Neural-network predictions for possibly hypothetical materials.

| Crystal | Space group | Method | Result |
|---|---|---|---|
| orthorhombic Fe2C7O7S2 | Pnma | ML-r²SCAN+rVV10 and r²SCAN | Eb (hole polaron) 172 meV |
| tetragonal SnGe2Si | I-42d | ML-DFT-r2SCAN | specific heat capacity at constant volume cV (T = 298 K) 0.31 J/g·K |
| monoclinic CH3Cl3Te | P21/c | ML-r²SCAN and r²SCAN+rVV10 | normal-incidence reflectance below the band gap 0.09 |
| monoclinic NiY2Si2 | C2/m | ML-DFT-r2SCAN | maximum plasma energy ħω_p 2.8 eV |
| GaV2Te4 | C2/m | ML-r²SCAN+rVV10 | elastic constant C33 74 GPa |
| trigonal HfAgKF6 | P312 | ML-DFT-r2SCAN | highest zone-center longitudinal optical phonon frequency 552 cm-1 |
| orthorhombic Pt15CoFeZn3 | Cmcm | ML-DFT-r2SCAN | transverse wave speed cT 2.2 km/s |
| monoclinic MnBi2Si3O12Te | P21 | ML-DFT-r2SCAN | density 5.6 g/cm^3 |
| RbLaAs2O7 | P21/c | ML-r²SCAN + spin-orbit coupling | conduction-band spin splitting Δc 0 meV |
| Gd2Ta8InC6S5 | R-3m | ML-DFT-r2SCAN | logarithmic volume derivative of the magnetic moment 0.0 |
| orthorhombic GeO | P212121 | ML-r²SCAN + spin-orbit coupling | valence-band spin splitting 0.2 meV |
| monoclinic AgCu2Mg4Ca5P7 | P21/m | ML-DFT-r2SCAN | highest phonon frequency ω_max 398 cm-1 |